Values estimated by a neural network for possibly hypothetical materials (not first-principles results)

LaTi2Al in C222 was studied in ML-r²SCAN, where its sound velocity vT (shear mode) equals 2.63 km s⁻¹.

Within ML-r²SCAN+U, CoNaRb2F6 in C2/m, no. 12 is found to have a sound velocity vT (shear mode) of 2.28 km s⁻¹.